All values below are estimates from a machine-learned model of what the named method would give, not calculations or measurements. Some random noise has been added.

Within ML-DFT (r2SCAN), the relaxed work of adhesion for Pd(001) on rutile-type SnO2(110) with 5.8e14 atoms/cm² of Mg trapped beneath the film (remark: not checked against measurements) comes to about 1.8 J/m².
For the interfacial work of separation for the Al(111)/Al-terminated aluminium diboride-type AlB2(0001) boundary decorated with 1.3e15 atoms/cm² of F (remark: this method has passed no lab check, and failed one on pairs that react), the ML-r2SCAN+rVV10 value is 0.78 J/m².
Using ML-DFT (r2SCAN), we find that the relaxed work of separation for Nb(110)/Ta-terminated CuAl2-type Ta2B(001) with an amount of B equivalent to 0.44 ML between film and substrate (remark: not checked against measurements) is about 4.4 J/m².
ML-r2SCAN+rVV10 predicts the relaxed interfacial work of separation for the Bi(0001)/wurtzite-type ZnO(10-10) interface with 1.3e15 atoms/cm² of P (remark: this method failed a lab check: a work of adhesion's change between two substrates) to be about 0.60 J/m².
Q: What is the ML-r2SCAN+rVV10 relaxed work of adhesion for Al(111) bonded to HfO2(001) (tetragonal zirconia type) with 9.4e14 atoms/cm² of B in between (remark: this method failed a lab check: a work of adhesion's change between two substrates)? A: 1.4 J/m².
